Estimates, from a fitted model

Table. ML-estimated unit-cell parameter c [ångströms].
K$_2$Bi$_2$Sb$_2$O$_7$ (P$\bar{3}$m1, trigonal) 8.3
Sr2KO2Ca2S2 (I4/mmm) 13.5
Pr$_4$Se$_3$NCl$_3$ (P6$_3$mc, hexagonal) 6.9
La3GaPdO7 (P63) 6.8
Rh$_4$C$_3$ (R$\bar{3}$m, rhombohedral) 11.9
Cs$_2$Fe$_2$B$_2$O$_7$ (P321, trigonal) 8.4
tetragonal HoSi2P2 (I4/mmm) 13.3
SmFeGe$_3$ (I4mm, tetragonal) 9.6